Surrogate-model predictions

| Formula | Space group | System | Method | Result |
|---|---|---|---|---|
| anatase titanium(IV) oxide | - | Al-C pair (Al_Ti–C_Ti) | surrogate HSE06 hybrid DFT | pairing energy (EF at the CBM, > 0 is attractive) 0.36 eV |
| tetragonal strontium titanium trioxide | - | Ga-Cu pair (Ga_Sr–Cu_i) | surrogate HSE06 hybrid DFT | pairing energy (neutral pair from neutral constituents, > 0 is attractive) 0.81 eV |
| diamond cubic Si | Fd-3m | Pd on Si's site next to interstitial O | ML-estimated HSE06 hybrid DFT | pairing energy (Pd_Si (q = -1) + O_i (q = 0) -> (Pd_Si–O_i) (q = -1), > 0 is attractive) 0.48 eV |
| monoclinic zirconium(IV) oxide | - | Si-Be pair (Si_Zr–Be_i) | surrogate HSE06 hybrid DFT | pairing energy (Si_Zr (q = -1) + Be_i (q = 0) -> (Si_Zr–Be_i) (q = -1), > 0 is attractive) 1.49 eV |